Rough figures, taken from calculations and perturbed at random

According to approximate HSE06, an empty Ga lattice site with Al occupying one Ga site as its nearest neighbour in β-Ga2O3 in C2/m (remark: Al_Ga–v_Ga can rearrange into a lower defect) has a (0/-1) level measured from the valence band maximum of 1.03 eV.
At the approximate HSE06 level, a complex of niobium substituting for hafnium and tin substituting for hafnium in monoclinic HfO2 in P21/c shows a position of the 0/-2 level above the VBM of 4.37 eV.
According to approximate HSE06, Hf on Al's site next to La on Al's site in α-Al2O3 (remark: Hf_Al–La_Al(+3) may not be converged) has a thermodynamic charge transition level (+3/+2) from the valence band of 0.48 eV.